Surrogate-model predictions

Within ML-estimated DFT-HSE06, migration of the vanadium interstitial in zinc-blende gallium arsenide (F-43m) (singly positive) is found to have a migration barrier of 0.98 eV.
Within ML-estimated DFT-HSE06, a nearest-neighbor Sb(Si)–Fe(Si) pair in zircon (ZrSiO4) (remark: shallow levels aren't counted) is found to have an ε(−2/−1) − Ev of 5.24 eV.
Within estimated DFT-HSE06, Ge on Zn's site next to Y on Zn's site in InGaZnO4 (P2/m) (an ordered alloy) is found to have a pairing energy for (Ge(Zn)–Y(Zn))^{•} formed from Ge(Zn)^{••} + Y(Zn)^{•} + 2 e⁻ (isolated defects minus complex) of -0.46 eV.
Within ML-DFT-r2SCAN, migration of the palladium interstitial in zinc-blende cadmium telluride (F-43m) (singly positive) is found to have a migration barrier of 0.35 eV.
Within surrogate DFT-HSE06, a nearest-neighbor Li(Al)–Ga(Al) pair in corundum (alumina) is found to have a pairing energy for (Ga(Al)–Li(Al))′′ formed from Ga(Al)^{×} + Li(Al)′′ (isolated defects minus complex) of 0.05 eV.
Within surrogate DFT-r2SCAN, migration of the cobalt interstitial in zinc-blende gallium antimonide (F-43m) (singly positive) is found to have a migration barrier of 0.45 eV.
Within ML-DFT-HSE06, a nearest-neighbor Sn(Si)–Li(Si) pair in quartz (silica) (P3_221) (remark: shallow levels aren't counted) is found to have an Ec − ε(0/+1) of 6.05 eV.
A nearest-neighbor C(i)–Ag(Si) pair in silicon-I was studied in ML-estimated DFT-HSE06 (remark: shallow levels aren't counted), where its Ec − ε(0/+1) equals 0.87 eV.
A nearest-neighbor Va(C)–Cl(C) pair in 3C-silicon carbide (F-43m) was studied in ML-predicted DFT-HSE06, where its pairing energy for (Cl(C)–Va(C))^{•} formed from Cl(C)^{•} + Va(C)^{×} (isolated defects minus complex) equals 1.92 eV.
A nearest-neighbor Sr(Hf)–P(O) pair in baddeleyite-type hafnium oxide was studied in ML-estimated DFT-HSE06, where its pairing energy for (P(O)–Sr(Hf))^{•••••} formed from P(O)^{•••••} + Sr(Hf)^{×} (isolated defects minus complex) equals 3.61 eV.
Within ML-DFT-HSE06, a defect pair of vanadium at an interstitial site and substitutional zinc in diamond-cubic germanium (remark: shallow levels aren't counted) is found to have an ε(0/+1) − Ev of 0.08 eV.
Within ML-predicted DFT-HSE06, Ga on Mg's site next to Nb on Mg's site in MgO (Fm-3m) is found to have a pairing energy for (Ga(Mg)–Nb(Mg))^{•} formed from Ga(Mg)^{•} + Nb(Mg)^{×} (isolated defects minus complex) of 0.2 eV.